ML-r2SCAN+rVV10 gives the LaInO3(100)/Cu(111) interface (remark: this method failed a lab check) an interfacial cleavage energy of 1.37 J/m2. ML-r2SCAN+rVV10 gives the KCl(110)/Tl(0001) interface (remark: this method failed a lab check) an interfacial cleavage energy of 0.26 J/m2. ML-r2SCAN+rVV10 predicts that the Sr-terminated SrHfO3(101)/CuPd(110) interface (remark: this method failed a lab check) has an interfacial cleavage energy of 1.16 J/m2. ML-r2SCAN+rVV10 predicts that CuAu(101) on LaInO3(100) (orthorhombic perovskite structure) (remark: this method failed a lab check) has an interfacial cleavage energy of 1.22 J/m2. ML-r2SCAN+rVV10 predicts that the Li2CO3(001)/Pt(111) interface (remark: this method failed a lab check) has an interfacial cleavage energy of 0.50 J/m2. ML-r2SCAN+rVV10 gives the KBr(110)/Ag(111) interface (remark: this method failed a lab check) an interfacial cleavage energy of 0.40 J/m2. ML-r2SCAN+rVV10 gives the Ti-terminated CaTiO3(010)/Be(0001) interface (remark: this method failed a lab check) an interfacial cleavage energy of 1.14 J/m2. ML-r2SCAN+rVV10 predicts that the Li3PO4(110)/Bi(0001) interface (remark: this method failed a lab check) has an interfacial cleavage energy of 0.21 J/m2. ML-r2SCAN+rVV10 gives the rutile-structured SiO2(110)/Ag(001) interface (remark: this method failed a lab check) an interfacial cleavage energy of 0.76 J/m2. ML-r2SCAN+rVV10 gives the SnO2(110)/W(110) interface (remark: this method failed a lab check) an interfacial cleavage energy of 2.58 J/m2. ML-r2SCAN+rVV10 predicts that the NbO(110)/Os(0001) interface (remark: this method failed a lab check) has an interfacial cleavage energy of 3.89 J/m2. ML-r2SCAN+rVV10 predicts that the TaB(101)/V(110) interface (remark: this method failed a lab check) has an interfacial cleavage energy of 5.09 J/m2. ML-r2SCAN+rVV10 predicts that Pb(111) on Mo-ended Mo2B(001) (CuAl2 structure) (remark: this method failed a lab check) has an interfacial cleavage energy of 2.60 J/m2. ML-r2SCAN+rVV10 predicts that Pt(001) on B-ended ScB2(11−21) (aluminium diboride structure) (remark: this method failed a lab check) has an interfacial cleavage energy of 4.94 J/m2. ML-r2SCAN+rVV10 gives the LiNbO3(11−20)/RuAl(110) interface (remark: this method failed a lab check) an interfacial cleavage energy of 1.48 J/m2. ML-r2SCAN+rVV10 gives the NiSi2(110)/Pd(111) interface (remark: this method failed a lab check) an interfacial cleavage energy of 4.11 J/m2.